# Output of a DFT surrogate for real and hypothetical materials

At the ML-r2SCAN+rVV10 with HSE06 band edges level, Pm3̄m ZrRu(110)/I4/mmm praseodymium oxytelluride (102) (remark: this method failed a lab check; 4f levels left out) shows an Ec − EF at the interface of 0.7 eV.
According to ML-r2SCAN+rVV10 with HSE06 band edges, P3̄m1 tantalum hemicarbide (0001)/P6₃mc indium nitride (101̄0) (remark: this method failed a lab check) has an Ec − EF at the interface of -0.7 eV.
At the ML-r2SCAN+rVV10 with HSE06 band edges level, Pm3̄m cobalt aluminide (110)/P2/c scandium tantalate (110) (remark: this method failed a lab check) shows an Ec − EF at the interface of 1.7 eV.
According to ML-r2SCAN+rVV10 with HSE06 band edges, P3̄1m ditantalum nitride (0001)/F4̄3m boron arsenide (100) (remark: this method failed a lab check) has an Ec − EF at the interface of 1.3 eV.
At the ML-r2SCAN+rVV10 with HSE06 band edges level, Pnma dicobalt silicide (100)/F4̄3m indium arsenide (110) (remark: this method failed a lab check) shows an Ec − EF at the interface of -0.3 eV.
At the ML-r2SCAN+rVV10 with HSE06 band edges level, Cmcm HfSi2(010) on I-4 Cu2ZnSnS4(100) (remark: this method failed a lab check) shows an Ec − EF at the interface of 0.5 eV.
At the ML-r2SCAN+rVV10 with HSE06 band edges level, Fm3̄m gold(111)/Fm3̄m potassium hydride (100) (remark: this method failed a lab check) shows an Ec − EF at the interface of 2.1 eV.
According to ML-r2SCAN+rVV10 with HSE06 band edges, P63/mmc Co(0001) on P31c Si3N4(10-10) (remark: this method failed a lab check) has an Ec − EF at the interface of 4.1 eV.
According to ML-r2SCAN+rVV10 with HSE06 band edges, Cmcm titanium disilicide (010)/Pn3̄m SiC₂N₄(110) (remark: this method failed a lab check) has an Ec − EF at the interface of 2.7 eV.
According to ML-r2SCAN+rVV10 with HSE06 band edges, Pm3̄m nickel monoaluminide (110)/R3̄m boron subarsenide (101̄1) (remark: this method failed a lab check) has an Ec − EF at the interface of 1.5 eV.
According to ML-r2SCAN+rVV10 with HSE06 band edges, P6₃/mmc lanthanum(0001)/P3̄m1 BaMg₂Bi₂(0001) (remark: this method failed a lab check) has an Ec − EF at the interface of 0.1 eV.
According to ML-r2SCAN+rVV10 with HSE06 band edges, I4/m Nb₅Te₄(100)/Fm3̄m zirconia(110), fit 2 (remark: this method failed a lab check) has an Ec − EF at the interface of 1.2 eV.
At the ML-r2SCAN+rVV10 with HSE06 band edges level, R-3m PdCoO2(01-12) on Fm-3m Mg2Si(111) (remark: this method failed a lab check) shows an Ec − EF at the interface of 0.3 eV.
According to ML-r2SCAN+rVV10 with HSE06 band edges, P4₂/mnm iridium oxide (100)/P3̄1m cadmium metaarsenate (101̄1) (remark: this method failed a lab check) has an Ec − EF at the interface of 1.2 eV.
According to ML-r2SCAN+rVV10 with HSE06 band edges, Fm-3m TbAs(100) on P21/c HfO2(10-1) (remark: this method failed a lab check; 4f levels left out) has an Ec − EF at the interface of 1.9 eV.
According to ML-r2SCAN+rVV10 with HSE06 band edges, Pmmn copper germanide (100)/P6₃/mmc molybdenum ditelluride (0001) (remark: this method failed a lab check) has an Ec − EF at the interface of 0.4 eV.